Values estimated by a neural network for possibly hypothetical materials (not first-principles results):

Calculations on the amorphous SiO$_{2}$/HfO$_{2}$ interface modified by an oxide layer of 75 at.% B and 25 at.% Te on a cation basis with ML-DFT-r2SCAN (remark: a learned potential made the glass; this method failed a lab check; the HfO2 is largely crystalline) yield a gate threshold voltage shift of -0.567 V. With ML-DFT-r2SCAN, we obtain for the amorphous SiO$_{2}$/HfO$_{2}$ interface modified by an oxide layer of 75 at.% Y and 25 at.% Mg on a cation basis (remark: a learned potential made the glass; this method failed a lab check; the HfO2 is largely crystalline) a gate threshold voltage shift of -0.390 V.